According to ML-DFT-r2SCAN, Al2Pt3 (R-3m, No. 166) has a reflectivity at the dip of 48 %.

According to ML-r2SCAN+rVV10, BiGa2PSe3 (Cm, No. 8) has an estimated ∂Eg/∂(ln V) of 0.9 eV.

According to ML-r2SCAN+U, BeFe12O19 (I-4) has a C11 of 281 GPa.

At the ML-r2SCAN+rVV10 level, an I-42d MgSiAs2(101)/Pnma Sb2Se3(100) stack shows an interface dipole of 0.0 eV.

According to ML-DFT-r2SCAN, O14PtTi3Y4 (R-3m, No. 166) has an E(VB) − E(VB−1) of 0.01 eV.

At the ML-r2SCAN shifted to the HSE06 gap level, BeS2Zn (P2_1, No. 4) shows a birefringence at 589 nm of 0.04.

At the ML-r2SCAN+rVV10 level, O8P2W (C2/m, No. 12) shows a C66 of 35 GPa.

At the ML-DFT-r2SCAN level, La3Rh (Pnma, No. 62) shows a B of 34 GPa.

According to ML-DFT-r2SCAN, Al4Cu15Pt5 (P-1, No. 2) has an atomisation energy per atom of 4.5 eV/atom.

According to ML-DFT-r2SCAN, CaGa10MgNi12Ti9 (C2/m, No. 12) has a plasma frequency along the direction where it is highest of 2.5 eV.

At the ML-DFT-r2SCAN level, GeS2 (Fd-3m, No. 227) shows an elastic modulus of 92 GPa.

At the ML-DFT-r2SCAN level, Au8Ca4Ga3In3Tl2 (R3m, No. 160) shows a ρ0λ along the best axis of 15 ×10⁻¹⁶ Ω m².

At the ML-DFT-r2SCAN level, NaBSe2O8 (P2/c) shows a position of the strongest infrared absorption band of 865 cm^-1.

At the ML-DFT-HSE06 level, FrLiZnPo2 (I-4m2) shows an estimated Eg^dir of 1.4 eV.

At the ML-DFT-HSE06 level, YAlF6 (R-3m) shows an estimated Eg^dir of 9.5 eV.

According to ML-r2SCAN with HSE06 band edges, Ge(100) with a TaPd2 overlayer (remark: this method failed a lab check) has a p-type SBH of 0.1 eV.